Values estimated by a neural network (not first-principles results).

When Cs2Pt3AgBi4 in P-4m2, tetragonal is calculated with ML-r2SCAN+rVV10, the lowest plasmon frequency is 10.3 eV.
We ran ML-DFT (r2SCAN) on FeCo7PdPt7 in P-31m, trigonal and found that its lowest plasmon frequency is 21.3 eV.